Task: estimate the ML-r2SCAN+rVV10 result for Mo₂TaTe₆ [C2/m, monoclinic].
Answer: estimated VBM–CBM gap 0.00 eV

Task: estimate the ML-DFT (r2SCAN) result for a-Te₀.₉₆Sc₀.₀₄OxNy (N/(N+O) = 0.4) (remark: a learned potential made the glass).
Answer: estimated E_g including tail states 1.75 eV

Task: estimate the ML-hybrid DFT (HSE06) result for ScAg₁₂Au₃Se₁₂ [C2/c, monoclinic].
Answer: estimated VBM–CBM gap 0.54 eV

Q: What does ML-hybrid DFT (HSE06) give for a palladium-on-mercury antisite in HgPdF₆ [R3̄, rhombohedral] (remark: further charges may be stable)?
A: The ε(1+/0) − E_v is 1.40 eV.

Q: What does ML-DFT (r2SCAN) give for a neutral tantalum vacancy defect in AgTaSe₃ [Cmcm, orthorhombic] (under tantalum-rich conditions)?
A: The formation energy is 4.88 eV.

Q: What does an ML model of a dielectric-dependent hybrid+SOC give for SrSnO3/KTaO3 on Ba0.5Pb0.5TiO3(001) (remark: this method failed a lab check)?
A: The valence-band edge of the first layer above that of the second layer is -0.44 eV.

Q: What does an ML model of a dielectric-dependent hybrid+SOC give for a sodium tantalate/KTa₀.₇₅Nb₀.₂₅O₃ heterostructure, coherently strained to (001)-oriented BaZr₀.₇₅Ti₀.₂₅O₃ (remark: this method failed a lab check)?
A: The conduction-band edge of the second layer above that of the first layer is -0.48 eV.

Task: estimate the ML-r2SCAN with HSE06 band edges result for the silicon(001)/zirconium dodecaboride interface (remark: this method failed a lab check).
Answer: n-SBH 0.36 eV

Task: estimate the ML-r2SCAN+rVV10 result for amorphous Ge17Se27Te36S20 (remark: a learned potential made the glass).
Answer: Young's modulus 16.5 GPa

Q: What does ML-DFT (r2SCAN) give for the (100) surface plane of CaLaIn₂ [P4/mmm, tetragonal]?
A: The F adsorption energy (r2SCAN) is -2.95 eV.

Q: What does ML-r2SCAN with HSE06's shift give for amorphous Zr83Ta17 oxide (remark: a learned potential made the glass; this method failed a lab check)?
A: The estimated E_Tauc is 4.91 eV.

Task: estimate the ML-DFT (r2SCAN) result for the boron arsenide (110)/titanium interface.
Answer: specific interface energy γ_i -1.00 J m⁻²

Task: estimate the ML model of a dielectric-dependent hybrid+SOC result for PbZrO3/LaSc0.75In0.25O3 on SrZr0.5Sn0.5O3(001) (remark: this method failed a lab check).
Answer: valence-band edge of the first layer above that of the second layer 0.82 eV

Q: What does ML-hybrid DFT (HSE06) give for the (101) surface of NdGaO3 [Pnma] (from the bulk band edges) (remark: 4f levels left out)?
A: The ionization potential (IP) is 6.99 eV.

Task: estimate the ML-DFT (r2SCAN) result for LiTb₄Si₆Fe₆ [Im3̄m, cubic].
Answer: modulus of rigidity 69 GPa

Q: What does ML-DFT (r2SCAN) give for KPbBrF₂ [Cmcm, orthorhombic]?
A: The incompressibility is 29.5 GPa.

Task: estimate the ML-r2SCAN+U result for AlVO₄ (aluminum vanadate) [Pc, monoclinic].
Answer: modulus of rigidity 14.0 GPa

Q: What does ML-HSE06 on a learned potential's paths give for oxygen vacancy migration in Hg₄HfO₆ [R3̄c, rhombohedral] (ion charge: -2, path: the easiest)?
A: The migration energy ΔE_m is 0.77 eV.

Task: estimate the ML-r2SCAN+rVV10 result for La₁₂NiTe₁₀Ir [C2/m, monoclinic].
Answer: modulus of rigidity 27.7 GPa

Task: estimate the ML-r2SCAN+rVV10 result for a-Sn₀.₅₇Ba₀.₃Zn₀.₁₃O₁.₅₇ (remark: a learned potential made the glass).
Answer: dens. 5.97 g/cm^3

Q: What does ML-DFT (r2SCAN) give for the crystalline Mo₃PdC₄/hafnium oxide interface (remark: a learned potential made the glass; this method failed a lab check)?
A: The eWF is 4.35 eV.

Q: What does ML-r2SCAN+rVV10 give for amorphous Se oxynitride with 66% N (remark: a learned potential made the glass)?
A: The energy of formation is -0.28 eV/atom.

Q: What does ML-r2SCAN+rVV10 give for the (100) surface plane of Ca₂PtPdGaSi₃ [Pm, monoclinic]?
A: The surface energy σ is 1.28 J m⁻².

Task: estimate the ML model of a dielectric-dependent hybrid+SOC result for a β-Al₁.₂₅In₀.₂₅Ga₀.₅O₃/β-AlIn₀.₂₅Ga₀.₇₅O₃ heterostructure, coherently strained to (010)-oriented β-Al₀.₂₅Ga₁.₇₅O₃ (remark: this method failed a lab check).
Answer: valence-band edge of the first layer above that of the second layer -0.06 eV

Q: What does ML-r2SCAN+rVV10 with HSE06 band edges give for I-42d CaGeN2(110) on Fm-3m Li2S(111)?
A: The valence-band edge of the film above that of the substrate is 0.54 eV.

Task: estimate the ML-hybrid DFT (HSE06) result for an oxygen vacancy defect in Lu₃AlO₆ [Cmc2₁, orthorhombic] (remark: further charges may be stable).
Answer: ε(0/1-) − E_v 5.69 eV

Q: What does ML-r2SCAN+rVV10 give for the (001) surface plane of Cu₂ZnGeTe₂S₂ [C2, monoclinic]?
A: The ionization potential (IP) is 5.04 eV.

Task: estimate the ML-r2SCAN+rVV10 result for the (10-11) surface of P2Te3 [P-3m1] (from the bulk band edges).
Answer: ionization potential (IP) 4.88 eV

Q: What does ML-r2SCAN+rVV10 give for LaZn₅(0001) on a ruthenium ditelluride (100) substrate (remark: this method failed a lab check)?
A: The work of separation is 1.76 J m⁻².

Task: estimate the ML-r2SCAN with HSE06 band edges result for a magnesium atom occupying a boron lattice site in BP (boron phosphide) [P6₃mc, hexagonal] (under the most favorable growth conditions for the defect) (remark: further charges may be stable).
Answer: energy of defect formation with the Fermi level at the gap centre 3.23 eV

Task: estimate the ML-DFT (r2SCAN) result for the Be₃Zr/hafnium oxide interface (remark: a learned potential made the glass).
Answer: ideal work of separation with unrelaxed surfaces 3.42 J m⁻²

Task: estimate the ML-r2SCAN, quasi-harmonic to first order result for Pd₂ZnSi₂ [P3̄m1, trigonal].
Answer: r2SCAN-calculated average linear thermal expansivity at T = 300 K 13.1 ×10⁻⁶ K⁻¹